α-NaFeO2-type KBiSe2 (temperature: 300 K) was studied in ML-DFT-r2SCAN, where its isotopically pure lattice thermal conductivity equals 1.55 W/m·K. the CrB4(100) [Pnnm]/InOF(101) [Fddd] interface was studied in ML-r²SCAN+rVV10 with HSE06 band edges (remark: this method failed a lab check), where its Schottky barrier to the conduction band equals -0.23 eV. Within ML-r²SCAN+rVV10, a neutral sulfur vacancy defect (v_{S}) in trigonal Ge2Sb2S5 (space group P-3m1) (S-rich conditions) is found to have a formation energy of 1.14 eV. Within an ML model of the study of adsorption in HSE06+D4 (starting from r²SCAN's structures), the (100) face of cubic ZrW2O8 (space group P2_13) is found to have an adsorption energy of oxygen from HSE06 with the D4 dispersion correction of 2.93 eV. Within ML-r²SCAN with HSE06 band edges, Cr on Mg's site in MgGe2O5 (space group P-1) (in the growth that favours it most) (remark: further charges may be stable) is found to have a defect formation energy with EF halfway between the VBM and CBM of -0.24 eV. The (131) face of orthorhombic Cr5Ta6 (space group Cmmm) was studied in an ML model of the study of adsorption in HSE06+D4 (starting from r²SCAN+rVV10's structures), where its adsorption energy of oxygen from HSE06 with the D4 dispersion correction equals -2.77 eV. Within ML-r²SCAN+rVV10, the (213) surface of KNaTe2Se2 (space group I4/mmm) is found to have an ionization potential of 4.50 eV. Within ML-r²SCAN+rVV10, bilayer MnS2 (remark: this method failed a lab check) is found to have a work of separation of 0.301 J m-2.